Estimates for ideal, clean interfaces

At the estimated r²SCAN+rVV10 level, cubic NaBr (100)/cubic SrSe (100) shows a separation work of 0.25 J m-2.

At the estimated r²SCAN+rVV10 level, P63/mmc Hf(10-11) on R-3m KPrS2(10-14) (remark: this method failed a lab check: work of separation) shows a separation work of 1.32 J m-2.

At the estimated r²SCAN+rVV10 level, hexagonal HfB2 (0001)/orthorhombic Na2PtO2 (011) (remark: this method failed a lab check: work of separation) shows a separation work of 1.07 J m-2.

According to estimated r²SCAN+rVV10, β′-TaRu (110)/tetragonal Ti4O5 (001) has a separation work of 3.04 J m-2.

At the estimated r²SCAN+rVV10 level, cubic TiC (100)/cubic ZnS (100) (remark: this method failed a lab check: work of separation) shows a separation work of 0.73 J m-2.

At the estimated r²SCAN+rVV10 level, Nb (110) on Ca-terminated orthorhombic perovskite-structured CaZrO3 (010) (remark: this method failed a lab check: a work of adhesion's change between two substrates) shows an ideal work of separation (W_sep) of 1.44 J m-2.

According to estimated r²SCAN+rVV10, hexagonal Co (0001)/hexagonal LaGa2 (10-12) has a separation work of 2.69 J m-2.

At the estimated r²SCAN+rVV10 level, rock-salt LaBi (100)/rhombohedral MgCN2 (01-12) (remark: this method failed a lab check: work of separation) shows a separation work of 0.54 J m-2.

At the estimated r²SCAN+rVV10 level, orthorhombic YSi (111)/NiAs-type RhTe (10-10) shows a separation work of 1.63 J m-2.

According to estimated r²SCAN+rVV10, Cmcm Zr3AlN(010) on Pm-3m TbHg(110) has a separation work of 2.97 J m-2.

At the estimated r²SCAN+rVV10 level, tetragonal NbPd3 (001)/scheelite-type CaZnF4 (001) (remark: this method failed a lab check: work of separation) shows a separation work of 1.85 J m-2.

At the estimated r²SCAN+rVV10 level, cubic FeNi3 (100)/orthorhombic Co2Si (101) shows a separation work of 4.77 J m-2.

According to estimated r²SCAN+rVV10, hexagonal SrPd5 (11-21)/hexagonal Cd (0001) has a separation work of 2.41 J m-2.